Compound; Space group; System; Theory; Remark; Energy separation between the deepest defect level and the nearest band edge [eV]
HoSeBr; Pmmn; H interstitial defect (H_i); ML-r2SCAN+rVV10, against HSE06's band edges; 4f levels left out; 1.35
zirconium dioxide; Pca2_1; Sc dopant on a Zr site (Sc_Zr); ML-r2SCAN, against HSE06's band edges; -; 0.89
Sr2Sc2Cu2Te6S; Pbca; Au on Cu's site; ML-r2SCAN+rVV10, against HSE06's band edges; -; 0.293
MgRhF6; R-3; Mg vacancy; ML-r2SCAN, against HSE06's band edges; -; 1.18
La2BaO4; Fd-3m; H interstitial defect (H_i); ML-r2SCAN, against HSE06's band edges; -; 1.38
ordered CdSe0.25S0.75; Pmn2_1; Na interstitial defect (Na_i); ML-r2SCAN, against HSE06's band edges; -; 0.148
CdMgGe2P4; I-4; H interstitial defect (H_i); ML-r2SCAN, against HSE06's band edges; -; 0.56
NiMg6O8; Fm-3m; P dopant on an O site (P_O); ML-r2SCAN, against HSE06's band edges; -; 1.50
MoNd2Si4O14; P-1; Sc dopant on a Si site (Sc_Si); ML-r2SCAN, against HSE06's band edges; 4f levels left out; 1.76
indium monoselenide; P6_3/mmc; vanadium dopant on an In site; ML-r2SCAN+rVV10, against HSE06's band edges; -; 0.339
SnCaN2; R-3m; Al dopant on a Sn site (Al_Sn); ML-r2SCAN+rVV10, against HSE06's band edges; -; 0.485
Sc2Si2O7; Fd-3m; N on O's site; ML-r2SCAN, against HSE06's band edges; -; 2.10
Ti4Sr3BaO12; I4mm; La dopant on a Ti site (La_Ti); ML-r2SCAN, against HSE06's band edges; -; 0.66
Be3Se2S; Cmc2_1; P dopant on a Se site (P_Se); ML-r2SCAN+rVV10, against HSE06's band edges; -; 0.91
InGeSe3; P-31m; Cl interstitial defect (Cl_i); ML-r2SCAN+rVV10, against HSE06's band edges; -; 0.457
ordered Cd0.25Zn0.75Se; P-43m; S interstitial defect (S_i); ML-r2SCAN, against HSE06's band edges; -; 0.54
niobium(V) oxide; C2/c; H interstitial defect (H_i); ML-r2SCAN, against HSE06's band edges; -; 0.417
TiY2O5; Pnma; Ca dopant on an Y site (Ca_Y); ML-r2SCAN, against HSE06's band edges; -; 1.02
Be11Zn3S13; P1; Sn dopant on a S site (Sn_S); ML-r2SCAN, against HSE06's band edges; -; 1.49
digallium triselenide; Cc; Cr dopant on a Ga site (Cr_Ga); ML-r2SCAN, against HSE06's band edges; -; 0.84
silver tetrathiophosphate; Pmn2_1; Cl interstitial defect (Cl_i); ML-r2SCAN, against HSE06's band edges; -; 0.81
AlZnPS; Pmc2_1; Cu dopant on a Zn site (Cu_Zn); ML-r2SCAN, against HSE06's band edges; -; 1.06
PrTeI; Pmmn; As interstitial defect (As_i); ML-r2SCAN+rVV10, against HSE06's band edges; 4f levels left out; 0.99
GaTaO4; Pnc2; Pt on Ga's site; ML-r2SCAN, against HSE06's band edges; -; 2.20
PtO2; I41/amd; interstitial O; ML-r2SCAN, against HSE06's band edges; -; 0.85
Cu2Ge3Te2I4; P-3m1; Li interstitial defect (Li_i); ML-r2SCAN+rVV10, against HSE06's band edges; -; 0.193
Zr7GeO16; P1; In interstitial defect (In_i); ML-r2SCAN, against HSE06's band edges; -; 1.96
S4N2; P42nm; Ag on N's site; ML-r2SCAN+rVV10, against HSE06's band edges; -; 0.75
PtSnBr6; C2/c; H interstitial defect (H_i); ML-r2SCAN+rVV10, against HSE06's band edges; -; 1.04
AlMgNa4As3; P2_1/c; Rh dopant on a Na site (Rh_Na); ML-r2SCAN, against HSE06's band edges; -; 0.65
InNaS2; Pna2_1; P dopant on a S site (P_S); ML-r2SCAN, against HSE06's band edges; -; 1.46
SnInCuSe4; I-4; Ga interstitial defect (Ga_i); ML-r2SCAN, against HSE06's band edges; -; 0.337